Estimates, from a fitted model

compound | ML-estimated ΔH_f [eV atom⁻¹]
Y$_{6}$U$_{3}$Os$_{2}$O$_{20}$: -3.30
PaF5: -3.88
Cs2ThF6: -3.82
ThGe$_{2}$ (thorium digermanide): -0.62
Cs$_{7}$Pu$_{3}$ICl$_{18}$: -2.25
ThSiS4 (I41/amd): -1.57
Ge2NpPd2: -0.66
SrPuO3: -3.45
Pu$_{3}$Cr$_{2}$S$_{9}$: -1.54
NpPS (P21/m): -1.53
Sr$_{3}$Np$_{2}$N$_{21}$: -0.09
Y$_{2.93}$Th$_{0.07}$Fe$_{5}$O$_{12}$: -2.60
K3Ac2Au3Cl18: -1.51
Pu$_{2}$Pt: -0.78
USn4: -0.28
PuSn$_{2}$: -0.55